Estimated by a model fitted to DFT

| Crystal | Theory | Remark | Work of separation [J/m²] |
|---|---|---|---|
| Ir(001)/NiSi(210) (MnP type) interface | estimated r2SCAN+rVV10 | this method has passed no lab check, and failed one on pairs that react | 4.6 |
| Pm-3m HoHg(111) on P63/mmc Ta4AlC3(0001) | estimated r2SCAN+rVV10 | - | 3.2 |